## Na5Ca5Ag4Bi2 (#115)
ML-r²SCAN+rVV10 results
elastic modulus (E): 36.9 GPa

## Ba4CaHf2Zn6N10 (#2)
ML-r²SCAN shifted to the HSE06 gap results
birefringence value (Δn) at λ = 589 nm: 0.074

## BaSrAg2Bi2O6 (Pbcm)
ML-r²SCAN+rVV10 and r²SCAN results
hole Fröhlich parameter α_h: 3.4

## Ag2LiAsSe4 (I-4)
ML-r²SCAN+SOC results
r2SCAN gap with SOC: 0.63 eV